Predictions of a model fitted to DFT (not calculations):

* Cu2MgSiSe4 (110) (Pmn2_1) on an Y2Ti2O7 (110) (Fd-3m) substrate: ML-r²SCAN+rVV10 with HSE06 band edges VBM of the film relative to the substrate 2.70 eV
* MgNb2O6 (100) (Pbcn) on a SiO2 (01-11) (P3_221) substrate: ML-r²SCAN+rVV10 with HSE06 band edges VBM of the film relative to the substrate 1.12 eV
* RbCaF3 (100) (Pm-3m) on a MgRh2O4 (100) (Fd-3m) substrate: ML-r²SCAN+rVV10 with HSE06 band edges VBM of the film relative to the substrate -3.46 eV
* TiO2 (110) (P4_2/mnm) on an AlInP2 (100) (P-4m2) [zincblende (110)] substrate: ML-r²SCAN+rVV10 with HSE06 band edges VBM of the film relative to the substrate -2.18 eV
* Na2Te (110) (Fm-3m) on a BaAgP (0001) (P6_3/mmc) substrate: ML-r²SCAN+rVV10 with HSE06 band edges VBM of the film relative to the substrate -2.41 eV
* NiO (100) (Fm-3m) on a BaMg2Bi2 (10-11) (P-3m1) substrate: ML-r²SCAN+rVV10 with HSE06 band edges VBM of the film relative to the substrate -2.41 eV
* RuSi (100) (P2_13) on a Ga2AsP (100) (P-4m2) [zincblende (110)] substrate: ML-r²SCAN+rVV10 with HSE06 band edges VBM of the film relative to the substrate 0.36 eV
* BaPdS2 (010) (Cmcm) on a SrO (100) (Fm-3m) substrate: ML-r²SCAN+rVV10 with HSE06 band edges VBM of the film relative to the substrate 0.96 eV
* Pmn21 Ag3PSe4(010) on Fm-3m SrO(100), fit 2: ML-r²SCAN+rVV10 with HSE06 band edges VBM of the film relative to the substrate 0.35 eV
* Fm-3m BaTe(100) on Fm-3m Na2Te(110): ML-r²SCAN+rVV10 with HSE06 band edges VBM of the film relative to the substrate 0.39 eV
* PbZrO3 (001) (Pbam) on a ZnPdF6 (0001) (R-3) substrate, fit 2: ML-r²SCAN+rVV10 with HSE06 band edges VBM of the film relative to the substrate 2.79 eV
* Fm-3m NaI(100) on P63/mmc MoSe2(0001): ML-r²SCAN+rVV10 with HSE06 band edges VBM of the film relative to the substrate -0.81 eV
* F-43m ZnSe(110) on Fm-3m PbSe(110): ML-r²SCAN+rVV10 with HSE06 band edges VBM of the film relative to the substrate -0.76 eV
* GaAs (110) (F-43m) on a Si (111) (Fd-3m) substrate: ML-r²SCAN+rVV10 with HSE06 band edges VBM of the film relative to the substrate -0.16 eV
* GaN (110) (F-43m) on a PbS (110) (Fm-3m) substrate: ML-r²SCAN+rVV10 with HSE06 band edges VBM of the film relative to the substrate -1.40 eV
* AlF3 (01-12) (R-3c) on a LaYO3 (001) (Pnma) substrate: ML-r²SCAN+rVV10 with HSE06 band edges VBM of the film relative to the substrate -3.95 eV
* TmN (100) (Fm-3m) on a B (10-11) (R-3m) substrate: ML-r²SCAN+rVV10 with HSE06 band edges (remark: 4f levels left out) VBM of the film relative to the substrate -0.88 eV
* F-43m ZnSe(111)A on P63/m PrBr3(11-20): ML-r²SCAN+rVV10 with HSE06 band edges (remark: 4f levels left out) VBM of the film relative to the substrate 2.07 eV
* Fm-3m LiF(100) on P-1 HfZrO4(110) [baddeleyite (110)]: ML-r²SCAN+rVV10 with HSE06 band edges VBM of the film relative to the substrate -3.27 eV
* F-43m NbRuSb(100) on Pnma Ca2Si(100): ML-r²SCAN+rVV10 with HSE06 band edges VBM of the film relative to the substrate -0.27 eV
* GaBO3 (10-11) (R-3c) on a CaO (100) (Fm-3m) substrate: ML-r²SCAN+rVV10 with HSE06 band edges VBM of the film relative to the substrate -2.25 eV
* TiCoSb (110) (F-43m) on a RbHoSe2 (0001) (R-3m) substrate: ML-r²SCAN+rVV10 with HSE06 band edges (remark: 4f levels left out) VBM of the film relative to the substrate -0.86 eV
* Sb2Se3 (101) (Pnma) on a SrTiO3 (100) (Pm-3m) substrate: ML-r²SCAN+rVV10 with HSE06 band edges VBM of the film relative to the substrate 1.33 eV
* BaSi2O5 (100) (Pnma) on a Pr2O3 (01-11) (P-3m1) substrate: ML-r²SCAN+rVV10 with HSE06 band edges (remark: 4f levels left out) VBM of the film relative to the substrate -1.45 eV